Estimates, from a fitted model

Each compound, then its ML-estimated static relative permittivity
europium aluminium borate: 10
AgBiMoWS8: 23
CuI2: 7.9
Sr4Al2GaBO10: 10
MgCdTe2Se4: 20
Lu2Ir4O11: 16
Si(SeO3)2: 6.9
orthorhombic Ca2ZnSb2 (space group Ibam): 18
LiAs4BrO6: 11
AgCl0.2I0.8: 8
cubic Sr0.12Ca1.88NbInLa0.036O6.05 (space group Fm-3m): 31
Er3CdI2Br9: 7.7
KRbCu2O3 (space group P42/mnm): 8
Mn6Ge3Ir2Ru2O20: 18
CsNdTa2O7: 46
K2Ca4Ge8O21: 10